ML-r2SCAN+rVV10 gives amorphous HfSiZrOx (Hf:Si:Zr = 47:46:7) (remark: a learned potential made the glass) an energy of formation of -3.33 eV atom⁻¹. ML-r2SCAN+rVV10 predicts that amorphous tungsten trioxide (remark: a learned potential made the glass) has an energy of formation of -2.20 eV atom⁻¹. ML-r2SCAN+rVV10 gives amorphous Ti₀.₆₃Nb₀.₂₁Sc₀.₁La₀.₀₆Ox (remark: a learned potential made the glass) an energy of formation of -3.29 eV atom⁻¹. ML-r2SCAN+rVV10 gives amorphous Al60Mo22Hf18 oxide (remark: a learned potential made the glass) an energy of formation of -3.06 eV atom⁻¹. ML-r2SCAN+rVV10 gives amorphous Se₀.₆W₀.₂₃Ge₀.₁₇ (remark: a learned potential made the glass) an energy of formation of -0.38 eV atom⁻¹. ML-r2SCAN meta-GGA predicts that amorphous Co₀.₅₉B₀.₃C₀.₁₁ (remark: a learned potential made the glass) has an energy of formation of 0.09 eV atom⁻¹. ML-r2SCAN+rVV10 gives amorphous silicon aluminum oxynitride (Si₀.₆₇Al₀.₃₃O₁.₄₂₇N₀.₂₇₂) (remark: a learned potential made the glass) an energy of formation of -2.66 eV atom⁻¹. ML-r2SCAN+rVV10 gives amorphous Ta45Si31Cu24 oxide (remark: a learned potential made the glass) an energy of formation of -2.74 eV atom⁻¹. ML-r2SCAN+rVV10 predicts that amorphous Zn75Ni9W9Ge7 oxide (remark: a learned potential made the glass) has an energy of formation of -1.69 eV atom⁻¹. ML-r2SCAN+rVV10 predicts that amorphous Ni83Ti17 oxide (remark: a learned potential made the glass) has an energy of formation of -1.89 eV atom⁻¹. ML-r2SCAN+rVV10 gives amorphous Ti₀.₄₅La₀.₃₃Ge₀.₂₂Ox (remark: a learned potential made the glass) an energy of formation of -3.16 eV atom⁻¹. ML-r2SCAN+rVV10 gives amorphous Cr91Si9 at 2.062 g/cm³ (remark: a learned potential made the glass) an energy of formation of 0.42 eV atom⁻¹. ML-r2SCAN+rVV10 gives amorphous S₀.₄₄Se₀.₂₉Si₀.₂₇ (remark: a learned potential made the glass) an energy of formation of -0.47 eV atom⁻¹. ML-r2SCAN+rVV10 predicts that amorphous Te₀.₆₈Ga₀.₂₉As₀.₀₃ (remark: a learned potential made the glass) has an energy of formation of -0.17 eV atom⁻¹. ML-r2SCAN meta-GGA predicts that amorphous Co76Y14Zn10 (remark: a learned potential made the glass) has an energy of formation of 0.03 eV atom⁻¹. ML-r2SCAN+rVV10 predicts that amorphous Sb₀.₄₇S₀.₄₁Ge₀.₁₂ (remark: a learned potential made the glass) has an energy of formation of -0.09 eV atom⁻¹.